Rough figures, taken from calculations and perturbed at random

Compound & System & Functional & Remark & Charge-state transition level (+/0) referenced to the VBM [eV] \\
\hline
monoclinic hafnium oxide & Ti–Sc defect pair (Ti_Hf–Sc_Hf) & approximate HSE06 & the host may rearrange around Sc_Hf–Ti_Hf(+1) & -0.33 \\